# Machine-learning estimates for possibly hypothetical materials

SrLaZnAg$_{2}$Sb$_{4}$ in Cmm2, #35 was studied in ML-r²SCAN+rVV10, where its K$_{0}$ equals 59 GPa.
SrAg$_{2}$GeSeS$_{3}$ in P1, #1 was studied in ML-HSE06 hybrid DFT, where its estimated E$_{gap}$ equals 1.17 eV.
the cubic gold(111)/hexagonal sodium peroxide (0001) interface was studied in ML-r²SCAN+rVV10 with HSE06 band edges (remark: this method failed a lab check), where its barrier height Φ$_{Bn}$ equals 2.81 eV.
Within ML-r²SCAN+U, CaNiV$_{2}$O$_{7}$ in P2$_{1}$/c, #14 is found to have an electron effective mass m* of 10.6 m0.
Within ML-r²SCAN+rVV10, amorphous Ag76Ga24 oxide (remark: a learned potential made the glass) is found to have a volumetric mass density of 6.97 g/cm3.
the Pb$_{0.5}$Sr$_{0.5}$SnO$_{3}$–LaLu$_{0.75}$Sc$_{0.25}$O$_{3}$ heterointerface, pseudomorphic on LaScO$_{3}$(001) was studied in an ML model of a dielectric-dependent hybrid + SOC (remark: this method failed a lab check), where its conduction band offset (second layer relative to the first layer) equals 3.18 eV.
Sr4Ag3O10 in I4/mmm was studied in ML-r2SCAN meta-GGA, where its ΔE$_{f}$ equals -1.50 eV/atom.
Within ML-r²SCAN with HSE06 band edges, a selenium vacancy defect in Al$_{5}$P$_{3}$Se$_{3}$ in Pmm2, #25 (remark: further charges may be stable) is found to have an ε(-1/0) − E$_{v}$ of 1.41 eV.
Within ML-HSE06 + SOC, AlAs0.375Sb0.625/Al0.3125Ga0.6875As0.4375Sb0.5625 on GaAs(001) (remark: this method failed a lab check) is found to have a conduction band offset (second layer relative to the first layer) of 0.31 eV.
An oxygen vacancy defect in Na$_{4}$Zn$_{3}$V$_{3}$O$_{12}$Cl in P6$_{3}$, #173 was studied in ML-HSE06 hybrid DFT (remark: further charges may be stable), where its ε(0/+1) − E$_{v}$ equals 3.40 eV.
melt-quenched amorphous B$_{2}$O$_{3}$–SiO$_{2}$–K$_{2}$O (33.8 mol% B$_{2}$O$_{3}$, 62.1 mol% SiO$_{2}$, 4.1 mol% K$_{2}$O) was studied in ML-r2SCAN meta-GGA (remark: a learned potential made the glass), where its low-frequency dielectric constant equals 4.01.
RbVF6 in Pnc2 was studied in ML-r²SCAN+U (remark: without LO-TO splitting), where its maximum zone-center phonon frequency (no LO-TO splitting) equals 746 cm^-1.